Estimates, from a fitted model

For each compound: ML-estimated band gap [electronvolts]; ML-estimated volume modulus [gigapascals]; ML-estimated Debye temperature [K]
Zn0.9Cd0.1Se = 2.52 63 262
Ba3Bi6H2O13 = 2.88 40 212
I2Mg2Nb5O12 = 1.70 90 363
Cs2NaVCl5.82F0.18 = 2.66 21 191
KNbPdO5 = 1.90 68 344
Cs2O4Ti = 4.10 36 214
S7Si2SrZr (P2_1/c) = 2.71 38 289
Ba2Cl7Sc (P2_1/c) = 5.58 29 223